ML estimates for materials that may not exist (not calculations)

Sc7Zn3 (#186) was studied in ML-r2SCAN, where its lowest plasmon energy equals 12.9 eV.

Ga3Ni25Bi2Se10 (#25) was studied in ML-r2SCAN+rVV10, where its lowest plasmon energy equals 18.7 eV.

NdTe2 (#87) was studied in ML-r2SCAN+rVV10, where its lowest plasmon energy equals 14.5 eV.

Within ML-r2SCAN, Sc4ZnGaC2 (#187) is found to have a lowest plasmon energy of 13.0 eV.

La3Zn2Pd3 (#193) was studied in ML-r2SCAN, where its lowest plasmon energy equals 11.5 eV.

Within ML-r2SCAN, LaPd2Au (#166) is found to have a lowest plasmon energy of 9.7 eV.

Within ML-r2SCAN, Pd3Sb2S2 (#199) is found to have a lowest plasmon energy of 17.2 eV.

Within ML-r2SCAN, LaAg2Re (#166) is found to have a lowest plasmon energy of 10.7 eV.

Within ML-r2SCAN, Ac6Ge2PTe3 (C2/m) is found to have a lowest plasmon energy of 1.9 eV.

La2FePtC (P4/mmm) was studied in ML-r2SCAN, where its lowest plasmon energy equals 11.0 eV.

Zr3P2Te (#71) was studied in ML-r2SCAN+rVV10, where its lowest plasmon energy equals 18.8 eV.

Within ML-r2SCAN, CaAg3Bi2 (C2/m) is found to have a lowest plasmon energy of 11.1 eV.